Estimates from a network trained on simulations for possibly hypothetical materials (not simulated directly):

According to ML-r2SCAN with HSE06 band edges, cesium-site barium in CsCdP3O9 (Pnma) (in the growth that favours it most) (remark: further charges may be stable) has a formation energy for E_F in the middle of the band gap of 0.4 eV.
At the ML-r2SCAN with HSE06 band edges level, H on Cl's site in TlIn4O5(OH)Cl4 (Cmc21) (in the growth that favours it most) (remark: further charges may be stable) shows a formation energy for E_F in the middle of the band gap of 0.2 eV.
At the ML model of the study of a defect (r2SCAN+rVV10, against HSE06's band edges, with one trapped carrier's self-interaction removed) level, iodine-site aluminum in Li(NH3)I (Cmc21) (remark: further charges may be stable) shows a formation energy of the defect with the Fermi level at mid-gap, under growth conditions that favour it of 4.6 eV.
At the ML-r2SCAN with HSE06 band edges level, interstitial N in Ba2TaN3 (C2/c) (in the growth that favours it most) (remark: further charges may be stable) shows a formation energy for E_F in the middle of the band gap of 1.7 eV.
According to ML-r2SCAN with HSE06 band edges, zinc-site aluminum in B3 zinc monoxide (in the growth that favours it most) (remark: further charges may be stable) has a formation energy for E_F in the middle of the band gap of -1.1 eV.
At the ML-r2SCAN with HSE06 band edges level, Br on S's site in Zn2SeS (R3m) (in the growth that favours it most) (remark: further charges may be stable) shows a formation energy for E_F in the middle of the band gap of 0.2 eV.
At the ML model of the study of a defect (r2SCAN+rVV10, against HSE06's band edges) level, magnesium-site aluminum in magnesium telluride (P63/mmc) (remark: further charges may be stable) shows a formation energy of the defect with the Fermi level at mid-gap, under growth conditions that favour it of 0.4 eV.
At the ML-r2SCAN with HSE06 band edges level, F on O's site in CaCO (C2/m) (in the growth that favours it most) (remark: further charges may be stable) shows a formation energy for E_F in the middle of the band gap of 0.6 eV.
At the ML-r2SCAN with HSE06 band edges level, hydrogen-site oxygen in HSr2TcN4 (P21/m) (in the growth that favours it most) (remark: further charges may be stable) shows a formation energy for E_F in the middle of the band gap of 2.1 eV.
According to ML-r2SCAN+rVV10 with HSE06 band edges, a rhenium vacancy in Rb2ReI2Br4 (I4/m) (in the growth that favours it most) (remark: further charges may be stable) has a formation energy for E_F in the middle of the band gap of 2.7 eV.
At the ML-r2SCAN with HSE06 band edges level, Sm on K's site in KLuPo2 (P63/mmc) (in the growth that favours it most) (remark: further charges may be stable) shows a formation energy for E_F in the middle of the band gap of 0.1 eV.
According to ML-r2SCAN+rVV10 with HSE06 band edges, Ga on W's site in WS2 (R3m) (in the growth that favours it most) (remark: further charges may be stable) has a formation energy for E_F in the middle of the band gap of 2.5 eV.
According to ML-r2SCAN+rVV10 with HSE06 band edges, a selenium vacancy in SrLaAuSeS2 (Cmcm) (in the growth that favours it most) (remark: further charges may be stable) has a formation energy for E_F in the middle of the band gap of 2.0 eV.
According to ML-r2SCAN with HSE06 band edges, copper-site strontium in Cu2AlBSe4 (I-4) (in the growth that favours it most) (remark: further charges may be stable) has a formation energy for E_F in the middle of the band gap of 3.4 eV.
At the ML-r2SCAN+rVV10 with HSE06 band edges level, sulfur-site fluorine in Cd4TeSe2S (I-42m) (in the growth that favours it most) (remark: further charges may be stable) shows a formation energy for E_F in the middle of the band gap of 0.7 eV.
According to an ML model of the study of a defect (r2SCAN+rVV10, against HSE06's band edges), interstitial Br in AlS (R3m) (remark: further charges may be stable) has a formation energy of the defect with the Fermi level at mid-gap, under growth conditions that favour it of 1.8 eV.
According to ML-r2SCAN with HSE06 band edges, Se on S's site in BaPd2S4 (P21/m) (in the growth that favours it most) (remark: further charges may be stable) has a formation energy for E_F in the middle of the band gap of 0.1 eV.
According to ML-r2SCAN+rVV10 with HSE06 band edges, potassium-site strontium in tripotassium antimonide (P63/mmc) (in the growth that favours it most) (remark: further charges may be stable) has a formation energy for E_F in the middle of the band gap of -0.2 eV.
At the ML model of the study of a defect (r2SCAN, against HSE06's band edges, with one trapped carrier's self-interaction removed) level, As on Se's site in Zn2Al2Se5 (P21) (remark: further charges may be stable) shows a formation energy of the defect with the Fermi level at mid-gap, under growth conditions that favour it of 0.7 eV.
At the ML-r2SCAN with HSE06 band edges level, N on Se's site in Zn3Se2S (Cc) (in the growth that favours it most) (remark: further charges may be stable) shows a formation energy for E_F in the middle of the band gap of 1.7 eV.
According to ML-r2SCAN with HSE06 band edges, a sodium self-interstitial in Na2HgO2 (I4/mmm) (in the growth that favours it most) (remark: further charges may be stable) has a formation energy for E_F in the middle of the band gap of 0.9 eV.
According to an ML model of the study of a defect (r2SCAN, against HSE06's band edges, with one trapped carrier's self-interaction removed), the copper interstitial in K2Sn3Ge3O13 (I-4) (remark: further charges may be stable) has a formation energy of the defect with the Fermi level at mid-gap, under growth conditions that favour it of 0.0 eV.
According to an ML model of the study of a defect (r2SCAN, against HSE06's band edges), Cu on Ge's site in Ge3N4 (P31c) (remark: further charges may be stable) has a formation energy of the defect with the Fermi level at mid-gap, under growth conditions that favour it of 4.2 eV.
At the ML-r2SCAN with HSE06 band edges level, ytterbium-site vanadium in CaYb2O4 (Pna21) (in the growth that favours it most) (remark: further charges may be stable) shows a formation energy for E_F in the middle of the band gap of 1.1 eV.